Estimated by a model fitted to DFT

Formula, Method, Remark, Ideal work of separation [J/m2]
Heusler Co2FeGa(100) on orthorhombic ZrPtGe(100), ML-predicted r²SCAN+rVV10, -, 4.24
monoclinic HfZrO4(001) [ferroelectric hafnia (100)] on cubic Rb2Te(110), ML-predicted r²SCAN+rVV10, -, 0.52
R-3m Ba3V2O8(0001) on P2/c MgWO4(010), ML-predicted r²SCAN+rVV10, -, 0.55
fcc Co(110) on tetragonal TiGa3(101), ML-predicted r²SCAN+rVV10, -, 4.19
tetragonal Co2B(110) on monoclinic XeF3(10-1), ML-predicted r²SCAN+rVV10, this method failed a lab check: work of separation, 3.57
Pm-3m TmTl(111) on P63/mmc Mg(10-10), ML-predicted r²SCAN+rVV10, -, 1.6
Pnma TiSi(110) on R-3c GaF3(10-14), ML-predicted r²SCAN+rVV10, this method failed a lab check: work of separation, 1.64
Pm-3m LuMg(100) on Pnma Ni2Si(001), ML-predicted r²SCAN+rVV10, -, 4.27
fcc Cu(111) on cubic GaN(100), ML-predicted r²SCAN+rVV10, this method failed a lab check: work of separation, 3.26
cubic PdCu3(111) on orthorhombic GeSe(100), ML-predicted r²SCAN+rVV10, this method failed a lab check: work of separation, 1.4
cubic YB12(110) on pyrochlore Lu2Sn2O7(110), ML-predicted r²SCAN+rVV10, this method failed a lab check: work of separation, 2.19
hexagonal Sc5Si3(0001) on hexagonal Ti(0001), ML-predicted r²SCAN+rVV10, -, 3.68
cubic YN(100) on rhombohedral Al2O3(0001), ML-predicted r²SCAN+rVV10, -, 1.88
tetragonal TiH2(101) on cubic GeTe(111), ML-predicted r²SCAN+rVV10, this method failed a lab check: work of separation, 0.88
P63mc MoN(11-20) on Cmc21 Zn2PN3(100), ML-predicted r²SCAN+rVV10, this method failed a lab check: work of separation, 2.21
hexagonal Ti(0001) on tetragonal Cu2HgSiTe4(110), ML-predicted r²SCAN+rVV10, this method failed a lab check: work of separation, 2.73
trigonal Ti3O(0001) on Mn5Si3-type Y5Si3(0001), ML-predicted r²SCAN+rVV10, -, 3.11
Fm-3m GdSb(100) on P63mc GaN(10-10), ML-predicted r²SCAN+rVV10, this method failed a lab check: work of separation, 1.56
FeB-type ZrGe(010) on tetragonal SrGa4(101), ML-predicted r²SCAN+rVV10, -, 1.83
Co(0001) on SrVO3(110) (cubic perovskite structure), ML-predicted r²SCAN+rVV10, "this method has passed no lab check, and failed one on pairs that react", 1.53
cubic LaMg(100) on cubic SrF2(110), ML-predicted r²SCAN+rVV10, this method failed a lab check: work of separation, 0.89
rutile RuO2(101) on monoclinic ZnSiO3(100), ML-predicted r²SCAN+rVV10, this method failed a lab check: work of separation, 1.27
Cu3Au(111) deposited on zircon-type ScPO4(100), ML-predicted r²SCAN+rVV10, this method failed a lab check: a work of adhesion's change between two substrates, 0.57
P6/mmm ThIr5(0001) on P-31m Ta2N(0001), ML-predicted r²SCAN+rVV10, -, 7.2
cubic LaRu2(100) on cubic SrS(100), ML-predicted r²SCAN+rVV10, this method failed a lab check: work of separation, 1.09
Chevrel-phase Mo3Te4(11-20) on spinel ZnAl2S4(110), ML-predicted r²SCAN+rVV10, this method failed a lab check: work of separation, 0.43
monoclinic Co2Al9(001) on pyrite-type PdAs2(100), ML-predicted r²SCAN+rVV10, -, 2.38
kesterite Cu2ZnGeTe4(001) on cubic ZrOS(100), ML-predicted r²SCAN+rVV10, -, 1.38
Fm-3m LaSe(100) on R-3c LaCuO3(01-12), ML-predicted r²SCAN+rVV10, -, 5.2
cubic HfC(100) on orthorhombic Ba2ZnSb2(010), ML-predicted r²SCAN+rVV10, this method failed a lab check: work of separation, 0.81
rhombohedral RbLaS2(10-14) on cubic InP(110), ML-predicted r²SCAN+rVV10, -, 0.6
P63/mmc InGaO3(10-10) on P-3m1 Nd2O2S(0001), ML-predicted r²SCAN+rVV10, -, 1.18